Estimated by a model fitted to DFT

Formula & Space group & System & Method & Result \\
\hline
α-Al2O3 & - & -1 state of O-site P with an adjacent O vacancy & surrogate HSE06 & energy barrier for diffusion (excluding formation) 4.93 eV \\
SiC & F-43m & mobile interstitial N [+2], 3C & ML-predicted HSE06 & diffusion barrier 2.57 eV \\
InGaAs2 & P-4m2 & migration of interstitial manganese, ordered zinc-blende, charge 0 & ML-predicted r2SCAN & diffusion barrier 0.34 eV \\
TiO2 & - & +3 state of O-site F with an adjacent O vacancy, rutile & ML-HSE06 & hopping barrier for long-range diffusion 0.99 eV \\
MgO & - & Ni interstitial in the +1 charge state, rock-salt & ML-estimated r2SCAN & migration barrier 0.43 eV \\
HfO2 & P21/c & interstitially diffusing N, q = +3, monoclinic & estimated HSE06 & hopping barrier for long-range diffusion 1.87 eV \\
Si & Fd-3m & Br_int in the -1 charge state, diamond-cubic & estimated r2SCAN & energy barrier for diffusion (excluding formation) 1.18 eV \\
ZnTe & - & W_int in the +1 charge state, zinc-blende & surrogate r2SCAN & kinetic barrier to long-range diffusion 1.1 eV \\